formula  symmetry  theory  lowest plasma frequency [eV]
Zn₃In₁₂Au₂N  Pmn2₁, #31  ML-DFT (r2SCAN)  3.95
CoAl₂Si  P6₃/mmc, #194  ML-DFT (r2SCAN)  3.15
Mg4Cu3Pt  P4/mmm  ML-DFT (r2SCAN)  6.94
VNi₄Ge₃Rh₅  P-3, #147  ML-DFT (r2SCAN)  1.74
Sc6Ni5Bi  Immm  ML-DFT (r2SCAN)  3.35
Ag₂Pd₇O₇  I4/mmm, #139  ML-DFT (r2SCAN)  0.98
Sc₂Ti₄In₂C  Immm, #71  ML-DFT (r2SCAN)  1.46
Mg2Ir3Al9  C2/c  ML-DFT (r2SCAN)  2.49
ScPt₃  P6₃/mmc, #194  ML-DFT (r2SCAN)  3.75
ScAc2Te3  P-3m1  ML-r²SCAN+rVV10  3.43
LiNi₂Pd₉  P4/mmm, #123  ML-DFT (r2SCAN)  4.63
BaLa₄In₂  R-3m, #166  ML-DFT (r2SCAN)  1.71
Ca₂MgCu₁₃Ni₂Sn₂  Cm, #8  ML-DFT (r2SCAN)  3.40
PaHSeI  R3m, #160  ML-r²SCAN+rVV10  0.39
Ba₂RhCu₃Sb₄  P-4m2, #115  ML-DFT (r2SCAN)  2.09
Ba₁₂Sn₈P₅Pd₅  Pm, #6  ML-DFT (r2SCAN)  0.23